Estimates, from a fitted model

AgS4SnYb has a room-temperature ML-estimated fundamental gap of 1.08 electron volts.
A: Pr2Mo2O7 has an ML-estimated bulk modulus B of 146 gigapascals.